# Values estimated by a neural network (not first-principles results)

| Compound | Symmetry | Case | Method | Result |
|---|---|---|---|---|
| Sc2CaAsO6 | P2_1/c | - | ML-r2SCAN | elastic constant (C11) 247 GPa |
| K9Na3S2ClO2F3 | Fm-3m | - | ML-r2SCAN | estimated least direct gap with spin-orbit coupling 2.1 eV |
| Mn2Al3SnPt3Au2 | I4/mmm | - | ML-r2SCAN | interband ε2 (3 eV) 11 |
| Sc2PdAlGe | Pmmn | - | ML-r2SCAN | interband ε2 (2 eV) 18 |
| Tm3Al5O12 garnet | - | at a temperature of 300 K | ML-r2SCAN | lattice thermal conductivity in 100 nm grains 3.7 W/(m K) |
| P4H20MnN4O18V6 | P-1 | - | ML-r2SCAN+U+rVV10 | estimated least direct gap 1.5 eV |
| MgZn2BeS4 | Pc | - | ML-HSE06 | estimated least direct gap 4.3 eV |
| Ba8Fe2Ru2O13 | C2/m | - | ML-r2SCAN+U | magnetic moment 0.00 μB/atom |